Estimates from a network trained on simulations for known or invented materials (not first-principles results).

Compound & Space group & Theory & Result \\
\hline
GaScN & P3m1 & ML-r2SCAN & density 5.0 g/cc \\
Ag6 Ga1 Pd2 Zr13 & P4/mmm & ML-r2SCAN & average acoustic velocity 2.6 km/s \\
Nd3Ga13Ni5Sn & P4/mmm & ML-r2SCAN & plasmonic figure of merit −ε′/ε″ at 633 nm 0.1 \\
Cd1 Np1 O8 Pa2 & F-43m & ML-r2SCAN & hole-polaron mass m$_{pol}$ 6 m_e \\